Within ML-r2SCAN+rVV10 with HSE06 band edges, orthorhombic SrHfO3(101)/orthorhombic PtF4(010) is found to have a ΔEv (film relative to the substrate) of 0.63 eV.

Within ML-r2SCAN+rVV10 with HSE06 band edges, cubic InAs(100)/rhombohedral Ca2AsI(10-14) is found to have a ΔEv (film relative to the substrate) of 0.44 eV.

cubic C(111)/tetragonal Ag2ZnSnS4(001) was studied in ML-r2SCAN+rVV10 with HSE06 band edges, where its ΔEv (film relative to the substrate) equals -1.14 eV.

Within ML-r2SCAN+rVV10 with HSE06 band edges, orthorhombic SiS2(010)/orthorhombic PtGeSe(010) is found to have a ΔEv (film relative to the substrate) of -1.34 eV.

tetragonal YPO4(100)/tetragonal HfSiO4(101) was studied in ML-r2SCAN+rVV10 with HSE06 band edges, where its ΔEv (film relative to the substrate) equals -0.51 eV.

tetragonal Sr3SiO5(100)/cubic Si(110) was studied in ML-r2SCAN+rVV10 with HSE06 band edges, where its ΔEv (film relative to the substrate) equals -1.85 eV.

tetragonal ZrSiO4(100)/monoclinic Lu2SiO5(10-1), lattice match 2 was studied in ML-r2SCAN+rVV10 with HSE06 band edges, where its ΔEv (film relative to the substrate) equals -0.56 eV.

F-43m ZrCoBi(110) on Pnma GdScO3(100) was studied in ML-r2SCAN+rVV10 with HSE06 band edges (remark: 4f levels left out), where its ΔEv (film relative to the substrate) equals 3.39 eV.